A fitted model's guesses (not simulated directly).

ML-HSE06 + SOC gives the Al0.6875Ga0.3125Sb/InAs interface, strained to InAs (110) (remark: this method failed a lab check) a hole barrier from Al0.6875Ga0.3125Sb into InAs of 0.39 eV.
ML-r2SCAN with HSE06 band edges gives F substituting for S in RbCu2VS4 (Ama2) (growth conditions giving the lowest defect formation energy) (remark: further charges may be stable) a defect formation energy with E_F halfway between the VBM and CBM of 1.08 eV.
ML-r2SCAN+rVV10 predicts that a-Hf0.45La0.42Pb0.13O1.66 (remark: a learned potential made the glass) has a formation energy of -3.49 eV atom⁻¹.
ML-r2SCAN with HSE06 band edges predicts that c-BN(001) contacted by TaMoN (remark: this method failed a lab check) has a Schottky barrier height for electrons of 3.43 eV.